Surrogate-model predictions

V₃Ge(111)/PbI₂(0001) interface | ML-r2SCAN+rVV10 (remark: this method failed a lab check: work of separation) | ideal work of separation (W_sep): 0.99 J m-2
Cs(100)/Ti₂InN(0001) interface | ML-r2SCAN+rVV10 | ideal work of separation (W_sep): 0.74 J m-2
trigonal La₂O₃(0001)/InN(0001)A interface | ML-r2SCAN+rVV10 | ideal work of separation (W_sep): 2.03 J m-2
Nb₃Pt(110)/Ba₅Nb₄O₁₅(0001) interface | ML-r2SCAN+rVV10 (remark: this method failed a lab check: work of separation) | ideal work of separation (W_sep): 1.71 J m-2
ScGe₂(010)/Tc(0001) interface | ML-r2SCAN+rVV10 | ideal work of separation (W_sep): 3.93 J m-2
La₂BiO₂(101)/TiSi₂(111) [Fddd] interface | ML-r2SCAN+rVV10 | ideal work of separation (W_sep): 1.23 J m-2
NbTe₄(110)/Cu₂ZnSiTe₄(103) interface | ML-r2SCAN+rVV10 (remark: this method failed a lab check: work of separation) | ideal work of separation (W_sep): 0.38 J m-2
Ga(100)/Bi₂O₂Se(103) interface | ML-r2SCAN+rVV10 (remark: this method failed a lab check: work of separation) | ideal work of separation (W_sep): 0.79 J m-2
Pm-3m YMg(100) on Pm-3n Nb3Pt(110) | ML-r2SCAN+rVV10 | ideal work of separation (W_sep): 3.85 J m-2
ScPt(111)/CuAl(001) interface | ML-r2SCAN+rVV10 | ideal work of separation (W_sep): 3.07 J m-2
Ti₅Si₃(0001)/SrAgP(0001) interface | ML-r2SCAN+rVV10 (remark: this method failed a lab check: work of separation) | ideal work of separation (W_sep): 2.46 J m-2
R-3 CaSnO3(01-12) on F-43m ZnSe(110) | ML-r2SCAN+rVV10 | ideal work of separation (W_sep): 0.93 J m-2